Values estimated by a neural network for materials that may not exist (not simulated directly).

- triclinic HfZr₂As₃O₉F₃ (P1, #1): ML-HSE06 hybrid DFT sub-bandgap reflectance 0.083
- orthorhombic Na₃AsSe₂S₂ (Pmn2₁, #31): ML-HSE06 hybrid DFT sub-bandgap reflectance 0.116
- monoclinic CoP₂O₆ (cobalt metaphosphate) (C2/c, #15): ML-r²SCAN+U and HSE06 sub-bandgap reflectance 0.0577
- spinel magnesium scandium sulfide: ML-HSE06 hybrid DFT sub-bandgap reflectance 0.158
- CaZn3(CO3)4 (R-3): ML-r2SCAN meta-GGA sub-bandgap reflectance 0.074
- Sr3TiN3H (Cmcm): ML-r²SCAN and r²SCAN+rVV10 sub-bandgap reflectance 0.164
- monoclinic Ag₂Cr₃Te₃O₁₆ (C2, #5): ML-HSE06 hybrid DFT sub-bandgap reflectance 0.148
- K2Sr3O4 (C2/c): ML-r2SCAN meta-GGA sub-bandgap reflectance 0.078
- cubic ordered Zn₀.₂₅Cd₀.₇₅Se (I4̄3m, #217): ML-HSE06 hybrid DFT sub-bandgap reflectance 0.178
- LaSb3S6 (P21/m): ML-r²SCAN and r²SCAN+rVV10 sub-bandgap reflectance 0.247
- tetragonal Ag₂CdF₄ (P4̄2m, #111): ML-HSE06 hybrid DFT sub-bandgap reflectance 0.0610
- monoclinic LaC₅O₉ (P2₁/c, #14): ML-r2SCAN meta-GGA sub-bandgap reflectance 0.0630
- monoclinic CdCeN₃H₆Br₃ (C2/c, #15): ML-r²SCAN and r²SCAN+rVV10 sub-bandgap reflectance 0.112
- rhombohedral TlYTe₂ (R3̄m, #166): ML-r²SCAN and r²SCAN+rVV10 sub-bandgap reflectance 0.247
- LaSCl (P4/nmm): ML-HSE06 hybrid DFT sub-bandgap reflectance 0.144
- orthorhombic Rb₂Ni₃Te₄ (Fmmm, #69): ML-HSE06 hybrid DFT sub-bandgap reflectance 0.211